protactinium palladium antimonide (Pa₃Pd₃Sb₄) (#220), antimony-site germanium (Ge_{Sb}) by ML-HSE (remark: further charges may be stable) => (0/−) defect level above the top of the valence band 0.07 eV